Machine-learning estimates, not calculations

Si on Hf's site next to Te on O's site in HfZrO4 (Pc) (an ordered alloy) was studied in ML-DFT-HSE06 (remark: shallow levels aren't counted), where its (+6/+4) thermodynamic transition level below the conduction band edge equals 4.59 eV.
A chlorine–cobalt defect pair (Cl_{O}–Co_{i}) in cuprite Cu2O was studied in ML-DFT-HSE06 (remark: shallow levels aren't counted), where its (+1/0) thermodynamic transition level below the conduction band edge equals 1.01 eV.
Al on Si's site next to interstitial N in 4H-SiC (P63mc) was studied in ML-predicted DFT-HSE06 (remark: shallow levels aren't counted), where its (0/-1) thermodynamic transition level below the conduction band edge equals 1.43 eV.
Lu on Hf's site next to Mg on Hf's site in HfO2 (Pca21) was studied in surrogate DFT-HSE06 (remark: shallow levels aren't counted), where its (+1/0) thermodynamic transition level below the conduction band edge equals 5.45 eV.
An oxygen–hydrogen defect pair (O_{Ge}–H_{i}) in Ge was studied in ML-estimated DFT-HSE06 (remark: shallow levels aren't counted), where its (+1/-1) thermodynamic transition level below the conduction band edge equals 0.22 eV.
Within surrogate DFT-HSE06, Sn on Zn's site next to interstitial Cl in ZnTe (F-43m) (remark: shallow levels aren't counted) is found to have a (+1/-1) thermodynamic transition level below the conduction band edge of 0.97 eV.
Within estimated DFT-HSE06, a vacancy–sodium defect pair (V_{Mo}–Na_{i}) in molybdenite (MoS2) (#194) (remark: shallow levels aren't counted) is found to have a (-1/-2) thermodynamic transition level below the conduction band edge of 0.58 eV.